Surrogate-model predictions for possibly hypothetical materials:

ScTa$_3$O$_6$ (scandium tantalum oxide) (space group No. 155), temperature: 300
functional: ML-DFT-r2SCAN
isotope-pure κ$_{ph}$ at T = 300 K, averaged over directions (BTE, r2SCAN): 37 W m⁻¹ K⁻¹

NaGe$_2$PaO$_6$ (space group No. 15), at T = 300 K
functional: ML-r2SCAN+U
phonon thermal conductivity of the isotopically pure crystal: 2.46 W m⁻¹ K⁻¹